Machine-learning estimates, not calculations

| Compound | Symmetry | Case | Functional | Remark | Result |
|---|---|---|---|---|---|
| Hf0.5Zr0.5O2 in hafnia's polar orthorhombic form, with Hf and Zr in alternate (001) planes | - | As on O's site next to Mg on Hf's site | estimated HSE06 | shallow levels aren't counted | position of the +3/+1 level above the VBM 2.36 eV |
| monoclinic HfO2 | P21/c | one Se atom in place of a host O atom paired with one Nb atom in place of a host Hf atom at nearest-neighbour distance | ML-HSE06 | - | defect-pair binding energy for Nb_Hf(+1) + Se_O(+6) → Nb_Hf–Se_O(+7) -1.13 eV |
| 3C-SiC | - | single Cl atom replacing C with a vacant Si site as its nearest neighbour | ML-predicted HSE06 | shallow levels aren't counted | +1/0 charge-state transition energy above the VBM 1.61 eV |
| wurtzite AlN | - | As_N-Mg_Al complex | surrogate HSE06 | - | stabilization energy of the pair in As_N(+1) + Mg_Al(-1) → As_N–Mg_Al(0) 0.9 eV |
| zinc-blende ZnSe | - | Ta substituting for Zn next to an extra, interstitial N atom | ML-predicted HSE06 | shallow levels aren't counted | +1/0 level, VBM-referenced 0.49 eV |
| Y3Al5O12 | Ia-3d | C migration by the vacancy mechanism, garnet, on O's site, paired with a vacancy of O, charge -2 | surrogate r2SCAN | - | activation energy for migration 3.6 eV |
| CaF2 | Fm-3m | interstitial palladium diffusion, fluorite-type, charge +2 | ML-r2SCAN | - | activation energy for migration 2.1 eV |
| TiO2 | P42/mnm | mobile interstitial Mn in the +2 charge state, rutile | ML-r2SCAN | - | kinetic barrier to long-range diffusion 0.85 eV |
| alpha-quartz SiO2 | P3221 | Cu interstitial adjacent to a single N atom replacing O | surrogate HSE06 | shallow levels aren't counted | transition level below conduction band (+1/0) 4.72 eV |
| cubic ZnS | - | single Co interstitial and Be substituting for Zn on neighbouring sites | ML-estimated HSE06 | shallow levels aren't counted | position of the +1/0 level above the VBM 3.1 eV |
| ZrSiO4 | I41/amd | nearest-neighbour pair of Na at an interstitial site and the P_Si substitutional defect | ML-predicted HSE06 | - | binding energy (positive if they attract) (P_Si(-1) + Na_i(+1) → P_Si–Na_i(0)) 1.12 eV |
| MgO (magnesia) | #225 | complex formed by interstitial vanadium and O-site C | surrogate HSE | - | binding energy of the complex for neutral pair from neutral constituents (energy cost of separating the pair) 4.97 eV |
| zinc-blende SiGe | - | complex of C at a Ge site and substitutional Sc on the Si sublattice, an ordered alloy | ML-HSE06 | - | complex binding energy with E_F at mid-gap 0.78 eV |
| zinc-blende InP | - | B_In substitutional defect as a nearest neighbour of B occupying one In site | estimated HSE06 | - | binding energy (positive if they attract) (between neutral defects) -0.24 eV |
| beta-Ga2O3 | C2/m | N_O-F_i complex | surrogate HSE06 | - | energy released by the reaction N_O(+2) + F_i(0) → N_O–F_i(+2) 1.63 eV |
| ZB GaAs | - | C on the As sublattice and interstitial H on neighbouring sites | ML-estimated HSE06 | - | binding energy (positive if they attract) (C_As(-1) + H_i(+1) → C_As–H_i(0)) 1.36 eV |